Estimated by a model fitted to DFT

We ran ML-predicted HSE06 on the N-on-S substitution directly beside the Ti_W substitutional defect in bulk 2H-WS2 (remark: shallow levels aren't counted) and found that its transition level above valence band (-2/-3) is 1.41 eV.
We ran estimated HSE06 on a manganese atom at an interstitial site beside a Co_i interstitial in cubic Y2O3 (Ia-3) (remark: shallow levels aren't counted) and found that its position of the +4/+3 level above the VBM is 1.8 eV.
When carbon substituting for selenium next to a N_Se substitution in bulk 2H-WSe2 is calculated with ML-estimated HSE06 (remark: shallow levels aren't counted), the 0/-1 ionization level above the VBM is 0.46 eV.
When Li on Ga's site next to interstitial K in wurtzite GaN (P63mc) is calculated with estimated HSE06 (remark: shallow levels aren't counted), the ε(0/-1) referenced to the valence band edge is 0.67 eV.
When zinc replacing a tin atom beside a P_O substitution in rutile SnO2 is calculated with estimated HSE06 (remark: shallow levels aren't counted), the ε(+1/-1) above the valence band maximum is 2.61 eV.
When the B_In-Mo_In complex in cubic In2O3 is calculated with ML-estimated HSE06 (remark: shallow levels aren't counted), the transition level above valence band (+2/+1) is 2.44 eV.
We ran ML-estimated HSE06 on one C atom in place of a host Si atom next to the Sb-on-Si substitution in sinoite (Si2N2O) (remark: shallow levels aren't counted) and found that its thermodynamic charge transition level (+1/-1) from the valence band is 3.69 eV.
We ran ML-HSE06 on Ag on Si's site next to interstitial Cr in diamond cubic Si (Fd-3m) (remark: shallow levels aren't counted) and found that its ε(+1/0) referenced to the valence band edge is 0.41 eV.
When the P_O-Ti_Ge pair in rutile GeO2 is calculated with surrogate HSE06 (remark: shallow levels aren't counted), the transition level above valence band (+6/+5) is 0.13 eV.
When the Te_O-V_Hf complex in m-HfO2 is calculated with estimated HSE06 (remark: shallow levels aren't counted), the transition level above valence band (+4/+2) is 1.59 eV.
When Zr on Si's site next to interstitial vanadium (V, which isn't a vacancy) in β-Si3N4 (P63/m) is calculated with ML-predicted hybrid DFT (HSE06) (remark: shallow levels aren't counted), the (2+/+) level relative to the valence band maximum is 2.08 eV.
When silicon at an aluminum site next to zinc substituting for aluminum in wurtzite AlN (P63mc) is calculated with estimated HSE06 (remark: shallow levels aren't counted), the +1/0 level relative to the VBM is 0.41 eV.
We ran ML-estimated HSE06 on a nearest-neighbor pair of a Ga_Zr substitution and substitutional cadmium on the zirconium sublattice in monoclinic ZrO2 (remark: shallow levels aren't counted) and found that its ε(0/-1) above the valence band maximum is 0.93 eV.
When a single Ga atom replacing Al with Ni at an interstitial site as its nearest neighbour in α-Al2O3 (R-3c) is calculated with estimated HSE06 (remark: shallow levels aren't counted), the transition level above valence band (+2/+1) is 2.81 eV.
We ran ML-HSE06 on P on the Ge site beside an Au atom occupying a Ge site in diamond-cubic Ge (Fd-3m) (remark: shallow levels aren't counted) and found that its transition level above valence band (0/-1) is 0.44 eV.
We ran ML-estimated HSE06 on As on the In site next to a C_P substitution in zinc-blende InP (remark: shallow levels aren't counted) and found that its +1/0 thermodynamic level (from VBM) is 0.98 eV.